Machine-learning estimates for materials that may not exist.

ML-r²SCAN+rVV10 with HSE06 band edges gives P3221 SiO2(10-10) on R-3m SrNiF6(10-10) a valence offset (film less substrate) of 1.20 eV.

ML-r²SCAN+rVV10 with HSE06 band edges gives Fm-3m BaSe(100) deposited on P6_3/mmc InSe(0001) a valence offset (film less substrate) of 0.70 eV.